crystal & method & spacing [Å] \\
\hline
Cu(001)/Ca-terminated CaTiO$_3$(010) (orthorhombic perovskite type) & ML-r2SCAN+rVV10 & 2.27 \\